Surrogate-model predictions for materials that may not exist:

formula  space group  functional  bulk/shear modulus ratio
Ga<sub>2</sub>Co<sub>3</sub>Mg  P4/mmm  ML-r2SCAN  1.3
LuKP<sub>2</sub>O<sub>7</sub>  P2<sub>1</sub>/c  ML-r2SCAN  1.4